Output of a DFT surrogate for known or invented materials (not calculations)

| Compound | Space group | Case | Method | Remark | Result |
|---|---|---|---|---|---|
| In0.125Ga0.875As/Al0.1875Ga0.8125As on GaAs(001) | - | - | ML-HSE06 with spin–orbit coupling | this method failed a lab check | conduction band discontinuity ΔEc (positive if higher in Al0.1875Ga0.8125As) 0.27 eV |
| C8H4Te4Zr | C2, monoclinic | - | ML-r2SCAN and r2SCAN+rVV10 | - | static dielectric constant ε0 8.0 |
| La4B2O9 | P21/c, monoclinic | pair of B_La and La_B antisite defects, charge: 0 | ML-r2SCAN meta-GGA | - | energy cost of swapping two nearby atoms 5.94 eV |
| CuMo2O7 | C2/c, monoclinic | (100)-oriented surface | ML-r2SCAN+U+rVV10 | - | specific surface energy 0.40 J/m² |
| HfO2 with a crystalline Nb3HfC4 overlayer, with 2 interfacial O atoms per nm² | - | - | ML-r2SCAN meta-GGA | a learned potential made the glass; this method failed a lab check | Φm,eff 5.03 eV |
| amorphous Sb50Ga37Sn13 oxide | - | - | ML-r2SCAN+rVV10 | a learned potential made the glass | E-modulus 106 GPa |
| Pt6O13 | C2/m, monoclinic | (20-1)-oriented surface | ML-r2SCAN meta-GGA | - | workfunction 7.01 eV |
| InGaRhS4 | Imma | (110) surface | ML-RPBE | - | adsorption energy of CO calculated with the RPBE functional -1.05 eV |
| amorphous lanthanum tellurium tantalum oxide (La0.49Te0.45Ta0.06O1.785) | - | - | ML-r2SCAN+rVV10 | a learned potential made the glass | formation energy relative to the pure elements -2.52 eV per atom |
| CoAl(110) deposited on CaZn2As2(0001), fit 3 | - | - | ML-r2SCAN+rVV10 with HSE06 band edges | this method failed a lab check | n-type Schottky barrier height 0.70 eV |
| PdTe(10-10) deposited on FeGa3(111) | - | - | ML-r2SCAN+rVV10 with HSE06 band edges | this method failed a lab check | n-type Schottky barrier height 0.42 eV |
| HfY2Ir2In3 | Amm2, orthorhombic | - | ML-r2SCAN meta-GGA | - | Drude plasma frequency 3.74 eV |